# A fitted model's guesses (not simulated directly)

ML-r2SCAN+rVV10 run on two-layer MoAg₂S₄ slab (remark: this method failed a lab check) finished: work of separation W_sep = 0.247 J/m2